All results below come from a machine-learned surrogate that estimates what the named method would give; none is a calculation or measurement. Some random noise has been added.

The surrogate DFT-HSE06 functional places the complex binding energy (neutral pair from neutral constituents, positive means attraction) for a pair made of S on a lattice site and Au on a lattice site in Ge at about 1.5 eV.
Note on the Bi3V complex in diamond cubic Si (Fd3̄m, cubic): total binding energy (energy released on assembling the neutral cluster from isolated neutral defects) with surrogate DFT-HSE06 is 5.3 eV.
For a system consisting of Zn on Si's site next to interstitial Au in zinc-blende SiGe (F-43m, an ordered alloy), the surrogate DFT-HSE06 E<sub>b</sub> for neutral defects (> 0 is attractive) is 1.4 eV.
[surrogate DFT-HSE06] The binding energy of the complex (> 0 is attractive) for neutral pair from neutral constituents for Ba on Si's site next to F on Si's site in diamond cubic Si (Fd-3m) is 3.7 eV.
With exchange and correlation described by surrogate DFT-HSE06, the attachment energy (one extra neutral interstitial joining a neutral cluster, positive if bound) for diamond-cubic Ge (#227) containing a single B interstitial attached to the Se3V cluster is 1.2 eV.
Question: For H at an interstitial site bound to a vacant site bordered by four C in substitutional positions in diamond cubic Si (Fd-3m), what is the sequential binding energy (energy with which the preformed neutral cluster holds one further neutral interstitial) in surrogate DFT-HSE06? Answer: 2.93 eV.
